1. BaAg2BiAs (space group P4/nmm): ML-r2SCAN+rVV10 formation energy -0.53 eV/atom
2. amorphous SiTiO4 on top of 4H-SiC: ML-r2SCAN with hybrid band edges (remark: a learned potential made the glass; this method failed a lab check) electron barrier height 0.63 eV